Calculated results with some random noise added

Calculations on the nearest-neighbour pair of the Nb_Mo substitutional defect and one Se atom in place of a host S atom in 2H-MoS2 [P63/mmc] with approximate HSE06 yield a binding energy of the -1 complex of 0.17 eV.
Calculations on a vacancy on the B sublattice and one C atom in place of a host B atom on neighbouring sites in c-BN with approximate HSE06 yield a 0/-1 level relative to the VBM of 2.1 eV.
Calculations on a C_N substitution next to carbon at a silicon site in β-Si3N4 with approximate HSE06 yield a transition level below conduction band (+1/0) of 5.01 eV.
With approximate HSE06, we obtain for the V_Y defect adjacent to the Al-on-Y substitution in bixbyite Y2O3 a complex binding energy with E_F at mid-gap of 0.59 eV.
With approximate HSE06, we obtain for tin in place of one gallium atom next to a fluorine interstitial in crystalline InGaZnO4, with Ga and Zn ordered in rows (remark: F_i can rearrange into a lower defect) a binding energy evaluated at the conduction band's bottom of 0.81 eV.
Calculations on an extra H atom between lattice sites directly beside the O monovacancy in zircon, ZrSiO4 with approximate HSE06 yield a complex binding energy for total charge -3 of 0.7 eV.
With approximate HSE06, we obtain for Ag at a site normally held by Zn directly beside the Li_Zn substitutional defect in wurtzite ZnO [P63mc] (remark: Li_Zn probably holds its hole too weakly here) a charge-conserving binding energy for Ag_Zn(0) + Li_Zn(-1) → Ag_Zn–Li_Zn(-1) of -0.07 eV.
Calculations on a vacancy on the N site beside As in place of one N atom in wurtzite GaN with approximate HSE06 yield a charge transition level (+3/+1) below the conduction band minimum of 2.66 eV.
With approximate HSE06, we obtain for C on O's site next to Mo on In's site in bixbyite In2O3 (remark: a level of C_O–Mo_In may be missing) a binding energy of the +3 complex of 0.23 eV.
With approximate HSE06, we obtain for P occupying one Ge site immediately neighbouring the P_Ge substitutional defect in diamond-cubic Ge [Fd-3m] a neutral binding energy of -0.1 eV.
With approximate HSE06, we obtain for B at a site normally held by Si with the Al-on-Si substitution as its nearest neighbour in HfSiO4 [I41/amd] (remark: Al_Si–B_Si can rearrange into a lower defect) a E_B (neutral) of 1.01 eV.
Calculations on Be on the Ga site next to a Cl atom occupying an O site in β-Ga2O3 with approximate HSE06 yield a binding energy with pair and constituents neutral of 4.66 eV.
Calculations on a nearest-neighbor pair of strontium in place of one lanthanum atom and hafnium at a lanthanum site in hexagonal La2O3 with approximate HSE06 yield an energy of the -1/-2 transition above the valence band top of 5.14 eV.
With approximate HSE06, we obtain for Al substituting for Sc paired with N in place of one O atom in cubic Sc2O3 [Ia-3] a fixed-charge binding energy for Al_Sc(0) + N_O(+2) → Al_Sc–N_O(+2) of 1.05 eV.
Calculations on carbon at an oxygen site next to nitrogen in place of one oxygen atom in HfZrO4 [Pc] (an ordered alloy) with approximate HSE06 (remark: the host may rearrange around C_O–N_O(+7); C_O–N_O(+7) may not be converged; C_O–N_O(+5) may not be converged; a level of C_O–N_O may be missing) yield a position of the +7/+5 level above the VBM of 0.97 eV.
Calculations on the nearest-neighbour pair of substitutional Li on the Mg site and the V_O defect in rock-salt MgO with approximate HSE06 yield a transition level above valence band (0/-1) of 4.22 eV.